At the ML-r²SCAN level, tetragonal Cd2Na13 (No. 83) shows a colour CIELAB (L*) of 95.5.